Machine-learning estimates, not calculations

1. wurtzite BeO (P63mc), Si on Be's site next to Te on O's site: estimated HSE06 binding energy (positive if they attract) (Fermi level at the conduction band's bottom) 1.07 eV
2. germanium, Si on Ge's site next to interstitial N: ML-estimated HSE06 Fermi-level-dependent binding energy at mid-gap 0.49 eV
3. zircon (ZrSiO4), 1NN complex of the Zn-on-Zr substitution with an extra K atom between lattice sites: ML-estimated HSE06 binding energy associated with Zn_Zr(0) + K_i(+1) → Zn_Zr–K_i(+1) 0.78 eV
4. β-Ga2O3, Nb on Ga's site next to a vacancy of O: ML-estimated HSE06 binding energy of the complex formed via Nb_Ga(+2) + v_O(0) → Nb_Ga–v_O(+2) -0.14 eV
5. tetragonal SrTiO3, Sc_Ti substitution beside carbon replacing a strontium atom: surrogate HSE06 pair binding energy for a Fermi level at the host's own trapped hole's level 0.39 eV
6. wurtzite GaN, Y_Ga substitutional defect adjacent to one Mn atom in place of a host Ga atom: estimated HSE06 binding energy (positive if they attract) (Mn_Ga(+1) + Y_Ga(0) → Mn_Ga–Y_Ga(+1)) 0.26 eV
7. α-Al2O3, Mg_Al-Nb_Al complex: ML-predicted HSE06 neutral-state association energy 4.94 eV
8. h-BN (P63/mmc), substitutional Sn on the B site next to Fe occupying one B site: estimated HSE06 binding energy of the neutral pair 1.71 eV